A fitted model's guesses for possibly hypothetical materials.

- In0.6875Al0.125Ga0.1875As/InGaAs (31.25% In) heterojunction (substrate: GaSb(001)): ML-HSE06 with spin–orbit coupling (remark: this method failed a lab check) conduction-band edge of In0.3125Ga0.6875As above that of In0.6875Al0.125Ga0.1875As -0.08 eV
- InGaP (93.75% In)/InP heterojunction (substrate: InP(110)): ML-HSE06 with spin–orbit coupling (remark: this method failed a lab check) conduction-band edge of InP above that of In0.9375Ga0.0625P 0.02 eV
- GaSb/AlAsSb (37.5% Sb) heterojunction (substrate: AlAs0.25Sb0.75(001)): ML-HSE06 with spin–orbit coupling (remark: this method failed a lab check) conduction-band edge of AlAs0.625Sb0.375 above that of GaSb -0.05 eV
- InGaAs (12.5% In)/In0.125Ga0.875As0.5P0.5 heterojunction (substrate: Ge(110)): ML-HSE06 with spin–orbit coupling (remark: this method failed a lab check) conduction-band edge of In0.125Ga0.875As0.5P0.5 above that of In0.125Ga0.875As 0.20 eV
- CdMgSe (25% Cd)/HgMgSe (25% Hg) heterojunction (substrate: GaAs(001)): ML-HSE06 with spin–orbit coupling (remark: this method failed a lab check) conduction-band edge of Hg0.25Mg0.75Se above that of Cd0.25Mg0.75Se -0.48 eV
- Si0.125Ge0.875/InAs on MgS(001): ML-HSE06 with spin–orbit coupling (remark: this method failed a lab check) conduction-band edge of InAs above that of Si0.125Ge0.875 -0.59 eV
- InAlN (12.5% In)/In0.125Al0.125Ga0.75N heterojunction (substrate: Al0.625Ga0.375N(0001)): ML-HSE06 with spin–orbit coupling (remark: this method failed a lab check) conduction-band edge of In0.125Al0.125Ga0.75N above that of In0.125Al0.875N -0.86 eV
- GaAsP (31.25% P)/In0.0625Al0.75Ga0.1875As heterojunction (substrate: AlAs(001)): ML-HSE06 with spin–orbit coupling (remark: this method failed a lab check) conduction-band edge of In0.0625Al0.75Ga0.1875As above that of GaAs0.6875P0.3125 0.09 eV
- AlGaN (81.25% Al)/In0.3125Al0.625Ga0.0625N heterojunction (substrate: Al0.1875Ga0.8125N(0001)): ML-HSE06 with spin–orbit coupling (remark: this method failed a lab check) conduction-band edge of In0.3125Al0.625Ga0.0625N above that of Al0.8125Ga0.1875N -1.29 eV
- MgS0.9375Se0.0625/GaSb on GaAs(110): ML-HSE06 with spin–orbit coupling (remark: this method failed a lab check) conduction-band edge of GaSb above that of MgS0.9375Se0.0625 -0.46 eV
- SiGe (53.125% Ge)/In0.625Al0.375As0.3125P0.6875 heterojunction (substrate: Ge(110)): ML-HSE06 with spin–orbit coupling (remark: this method failed a lab check) conduction-band edge of In0.625Al0.375As0.3125P0.6875 above that of Si0.46875Ge0.53125 0.25 eV
- CdMgTe (68.75% Cd)/Hg0.625Cd0.375Se0.25Te0.75 heterojunction (substrate: CdTe(001)): ML-HSE06 with spin–orbit coupling (remark: this method failed a lab check) conduction-band edge of Hg0.625Cd0.375Se0.25Te0.75 above that of Cd0.6875Mg0.3125Te -1.20 eV